Properties predicted by machine learning for real and hypothetical materials (not first-principles results)

Calculations on Pr2MoO3(SO3) in P213, No. 198 (at 300 K) with ML-r²SCAN yield an isotope-pure lattice thermal conductivity (LTC) of 1.60 W m-1 K-1.
With ML-r2SCAN+U, we obtain for MnHf(AsO4)2 in I-4m2 (at 300 K) an isotope-pure lattice thermal conductivity (LTC) of 7.2 W m-1 K-1.